However they are worded, all statements below give machine-learned estimates of the named method's results, not calculations or measurements. Some random noise has been added.

Evaluating the defect-defect binding energy for C occupying one O site and the Ag_In substitutional defect in adjacent positions in the In2O3 (Ia-3) lattice (remark: all defects neutral) with ML-HSE06 gives about 2.4 eV.
For the Br_O substitutional defect immediately neighbouring a vacant La site in rhombohedral LaAlO3, ML-HSE06 gives the neutral-pair binding energy (positive when the pair is more stable than its separate neutral parts) as about 6.26 eV.
For a pair of adjacent defects in In2O3 comprising substitutional C on the In site and Ni at an interstitial site, we find the ML-HSE06 pair binding energy (energy of the isolated neutral defects minus that of the neutral pair) to be 1.82 eV.
For the 1NN complex of Cr at a site normally held by B with one Li atom in place of a host B atom in zinc-blende BAs (remark: all defects neutral), the defect-defect binding energy expected from ML-HSE06 is about 0.94 eV.
The short answer is that the ML-HSE06 neutral-state binding energy for the nearest-neighbour configuration of Sb occupying one O site and Te at a site normally held by O in TiO2 (P42/mnm) is -0.1 eV.
The ML-HSE06 result for the pair dissociation energy (energy needed to split the neutral pair into isolated neutral defects) of an added Ni atom on top of the layer with one Cl atom adsorbed on the sheet as its nearest neighbour in monolayer MoTe2 is about 1.8 eV.
With the ML-HSE06 functional, the pairing energy (isolated neutral defects minus neutral pair, positive if bound) for an extra W atom between lattice sites adjacent to Zr on the Ca sublattice in CaF2 (Fm-3m) works out to -0.3 eV.
Result for a complex of a single Bi atom replacing Mo and the Ti adatom at nearest-neighbour separation in monolayer MoTe2, ML-HSE06 level, binding energy (separated minus paired, all defects neutral): 1.9 eV.
The entry for the nearest-neighbour configuration of Mo at an interstitial site and a single N interstitial in wurtzite BeO (remark: all defects neutral) records the ML-HSE06 binding energy as 6.48 eV.
The ML-HSE06 result for the defect binding energy (pair and separate parts all uncharged, positive means bound) of LaAlO3 (R-3c) containing a single Cl interstitial and Pd at an interstitial site as nearest neighbours is 4.6 eV.
